MoIr₃/4H-SiC(0001̄) stack
functional: ML-r²SCAN with HSE06 band edges
remark: this method failed a lab check
Schottky barrier Φn: 1.1 eV

SrSi/GaN(0001̄) stack
functional: ML-r²SCAN with HSE06 band edges
remark: this method failed a lab check
Schottky barrier Φn: 1.3 eV

ZrCu₅/Ga₂AsSb(110) stack
functional: ML-r²SCAN with HSE06 band edges
remark: this method failed a lab check
Schottky barrier Φn: 0.0 eV

HfMo₂/InGaAs₂(001) stack
functional: ML-r²SCAN with HSE06 band edges
remark: this method failed a lab check
Schottky barrier Φn: -0.1 eV

AuGa2 on AlN(000-1)
functional: ML-r²SCAN with HSE06 band edges
remark: this method failed a lab check
Schottky barrier Φn: 2.7 eV

LaPb3 on Si(001)
functional: ML-r²SCAN with HSE06 band edges
remark: this method failed a lab check
Schottky barrier Φn: 0.2 eV

Ag₃Sb/Si(110) stack, with interfacial Pt
functional: ML-r²SCAN with HSE06 band edges
remark: this method failed a lab check
Schottky barrier Φn: 0.7 eV

ScPd/3C-SiC(110) stack
functional: ML-r²SCAN with HSE06 band edges
remark: this method failed a lab check
Schottky barrier Φn: 0.6 eV

ZrCr₂/AlGaN₂(0001) stack
functional: ML-r²SCAN with HSE06 band edges
remark: this method failed a lab check
Schottky barrier Φn: 0.9 eV

Ni₂Ge/ZnO(0001̄) stack
functional: ML-r²SCAN with HSE06 band edges
remark: this method failed a lab check
Schottky barrier Φn: 0.1 eV

YPb2 on AlN(10-10)
functional: ML-r²SCAN with HSE06 band edges
remark: this method failed a lab check
Schottky barrier Φn: 2.4 eV

ZrGa₂/AlN(0001) stack
functional: ML-r²SCAN with HSE06 band edges
remark: this method failed a lab check
Schottky barrier Φn: 2.5 eV

ZrB2 on diamond(111)
functional: ML-r²SCAN with HSE06 band edges
remark: this method failed a lab check
Schottky barrier Φn: 4.3 eV

Ti₃AlC₂/6H-SiC(0001) stack
functional: ML-r²SCAN with HSE06 band edges
remark: this method failed a lab check
Schottky barrier Φn: 0.8 eV

TaSi₂/H-terminated diamond(110) stack
functional: ML-r²SCAN with HSE06 band edges
remark: this method failed a lab check
Schottky barrier Φn: 4.9 eV

Nb₅Te₄/c-BN(001) stack
functional: ML-r²SCAN with HSE06 band edges
remark: this method failed a lab check
Schottky barrier Φn: 3.2 eV